README: all listed values are machine-learned estimates of what the stated method would give and should not be cited as calculations or measurements. Some random noise has been added.

For the neutral-pair binding energy (positive when the pair is more stable than its separate neutral parts) for the Si_In substitutional defect and the Nb_i defect in adjacent positions in the In2O3 (Ia-3) lattice, the ML-predicted HSE06 value is about 0.6 eV.
In the case of an interstitial Hf atom at the interface of Si(110) with an overlayer of Be (remark: an idealized interface), the segregation energy (final minus initial energy as the dopant leaves the semiconductor interior for the best interface site) from ML-predicted r2SCAN is -2.9 eV.
The ML-predicted HSE06 data give the binding energy for the nearest-neighbour pair of one Se atom in place of a host S atom and Mg at a site normally held by W in monolayer WS2 (remark: all defects neutral) as 0.6 eV.
The ML-predicted r2SCAN functional places the interfacial work of separation (both surfaces relaxed, impurity retained by the one that binds it more strongly) for B-ended Mo2B(001) (CuAl2 structure) covered first with C at a coverage of 0.87 ML and then with Cd(0001) (remark: not checked against measurements) at 0.6 J/m2.
Applied to a pair of adjacent defects in SiC (F-43m) comprising Sn at a site normally held by Si and the Cl_C substitutional defect, ML-predicted HSE06 gives the pair binding strength (energy by which the neutral pair lies below its separate neutral constituents) as about 0.9 eV.
Applied to the Cr(110)/Ta2O5(111) (B-type pentoxide structure) interface with 10.0 atoms of F per square nanometre (remark: not checked against measurements), ML-predicted r2SCAN gives the relaxed adhesion energy (work per area to split the interface, minimized over which surface keeps the impurity) as 0.30 J/m².
The ML-predicted HSE06 prediction for the binding energy of a complex of Mn at an interstitial site and Ru substituting for Si at nearest-neighbour separation in silicon (remark: all defects neutral) is 1.7 eV.
We consider the interface between Ag(111) and Si-ended A15-type V3Si(111) containing Cl at 3/4 monolayer coverage (remark: not checked against measurements), for which the ML-predicted r2SCAN film-substrate work of separation (including relaxation, with the impurity remaining on the surface where it is more stable) is 0.2 J/m2.
Density functional theory with ML-predicted HSE06 puts the neutral-pair binding energy (positive when the pair is more stable than its separate neutral parts) for BeO (P63mc) with the C-on-O substitution sitting right next to Sb substituting for O at 4.87 eV.
For a film of In(101) on RuSi(110) (caesium chloride structure) with O at a dose of 1.1e15 cm^-2 at the interface (remark: not checked against measurements), the impurity-modified work of separation expected from ML-predicted r2SCAN is 0.9 J/m2.
